LiSbOS (Pnma, No. 62) by ML-HSE06 → predicted VBM–CBM gap 2.42 eV
Ag3RhF7 (Cm) by ML-HSE06 → predicted VBM–CBM gap 0.24 eV
Ca2Mg18ZnTc3 (C2, No. 5) by ML-HSE06 → predicted VBM–CBM gap 0.00 eV
Sc6MoO12 (C2, No. 5) by ML-HSE06 with spin-orbit coupling → predicted VBM–CBM gap 3.83 eV
HgGa2S2 (Pbca, No. 61) by ML-HSE06 → predicted VBM–CBM gap 1.80 eV
Te30MnTiO32 (P4/mmm, No. 123) by ML-HSE06 → predicted VBM–CBM gap 1.17 eV
AcBi2O4At (P4/mmm, No. 123) by ML-HSE06 → predicted VBM–CBM gap 1.37 eV
B3Bi (P4/mmm, No. 123) by ML-HSE06 → predicted VBM–CBM gap 0.00 eV
Tl4IBr3 (Cmmm, No. 65) by ML-HSE06 → predicted VBM–CBM gap 2.47 eV
K4Sn2BPd2F17 (Pmma, No. 51) by ML-HSE06 → predicted VBM–CBM gap 2.85 eV
Mg2NbN3 (P2_1/c, No. 14) by ML-DD-r2SCANH with spin-orbit coupling → predicted VBM–CBM gap 2.16 eV
PPoI (R3m, No. 160) by ML-HSE06+D3 → predicted VBM–CBM gap 0.85 eV
RbLuO2 (R-3m, No. 166) by ML-G0W0 with spin-orbit coupling → predicted VBM–CBM gap 5.76 eV
Mg2Zn3Cu3S8 (Imm2, No. 44) by an ML model of an optimally tuned hybrid with spin-orbit coupling → predicted VBM–CBM gap 1.11 eV
LaScNi2Bi2 (P-4m2) by ML-HSE06 → predicted VBM–CBM gap 0.39 eV
LiSr3BiO6 (C2/c, No. 15) by ML-HSE06 → predicted VBM–CBM gap 3.63 eV
RbNa2Tl3Ti6N12 (P-3m1) by ML-HSE06 → predicted VBM–CBM gap 1.24 eV
Cu2GeTe4 (I-42m, No. 121) by ML-HSE06 → predicted VBM–CBM gap 0.00 eV
Sr3Al2Se6 (R-3c, No. 167) by ML-HSE06 → predicted VBM–CBM gap 3.50 eV
KBa2Y2Ge2O8(AsO4) (I4_1/acd, No. 142) by ML-HSE06 → predicted VBM–CBM gap 4.79 eV
CsInCl4 (I4_1/a, No. 88) by ML-HSE06 → predicted VBM–CBM gap 5.26 eV
InTlTeS (P63mc) by ML-DD-r2SCANH with spin-orbit coupling → predicted VBM–CBM gap 1.12 eV
ScAlN2 (P63mc) by ML-HSE06 → predicted VBM–CBM gap 4.08 eV
zircon-type SmAsO4 by ML-GW (G₀W₀@HSE06) (remark: 4f levels left out) → predicted VBM–CBM gap 7.61 eV
BiSbBr6 (Ama2, No. 40) by ML-evGW0 → predicted VBM–CBM gap 3.89 eV
C7H4F2O2 (P2_1/c, No. 14) by ML-HSE06 → predicted VBM–CBM gap 3.91 eV
KBa4CdAgBi2Se3 (P2_1/c, No. 14) by ML-HSE06 with spin-orbit coupling → predicted VBM–CBM gap 0.77 eV
Sc3Si2Sn2Ir2 (I-4) by ML-HSE06 → predicted VBM–CBM gap 0.00 eV
ScIn17Al6O36 (P1, No. 1) by ML-HSE06 → predicted VBM–CBM gap 3.48 eV
BiPdPO (P4/nmm, No. 129) by ML-HSE06 → predicted VBM–CBM gap 0.00 eV
Ba2Na2I3Br3 (P4/n, No. 85) by ML-HSE06 → predicted VBM–CBM gap 4.88 eV
Zr4As3P (R-3m, No. 166) by ML-HSE06 → predicted VBM–CBM gap 0.00 eV